Output of a DFT surrogate (not simulated directly).

[ML-DFT (r2SCAN)] (0 0 1) intermetallic SrScZn₁₀ surface (space group Pmmm): surface energy per unit area = 1.03 J/m^2
[ML-DFT (r2SCAN)] Zn4MgCu (space group F-43m), (110) surface: surface energy per unit area = 0.85 J/m^2
[ML-r2SCAN+rVV10] potassium magnesium telluride K₂Mg₃Te₄ (space group Pm), (1 0 0)-oriented surface: surface energy per unit area = 0.34 J/m^2
[ML-DFT (r2SCAN)] Ni4Cu3Ge (space group I4/mmm), (001) surface: surface energy per unit area = 2.05 J/m^2
[ML-DFT (PBEsol)] Ta3Nb2B4C4 (space group R-3m), (0001) surface: surface energy per unit area = 1.40 J/m^2
[ML-DFT (r2SCAN)] niobium tin germanide Nb₁₂SnGe₃ (space group Fm3̄), (3 2 1)-oriented surface: surface energy per unit area = 2.08 J/m^2
[ML-DFT (r2SCAN)] potassium sodium tantalum oxide KNaTa₂O₆ (space group R3m), (112̄0)-oriented surface: surface energy per unit area = 1.20 J/m^2
[ML-DFT (r2SCAN)] (1 1 1) NiSi₄B₂₈As₃₀ surface (space group Cm): surface energy per unit area = 1.39 J/m^2
[ML-DFT (r2SCAN)] magnesium beryllium arsenide MgBe₂As₂ (space group P3̄m1), (101̄1)-oriented surface: surface energy per unit area = 0.48 J/m^2
[ML-DFT (r2SCAN)] (1 0 0) intermetallic CaYAl₄ surface (space group F4̄3m): surface energy per unit area = 1.23 J/m^2
[ML-DFT (r2SCAN)] K4U2Ta13Sn2O45 (space group Ima2), (110) surface: surface energy per unit area = 1.06 J/m^2
[ML-r2SCAN+rVV10] (0 0 1) TlSb₁₅I₄₈ surface (space group Cm): surface energy per unit area = 0.14 J/m^2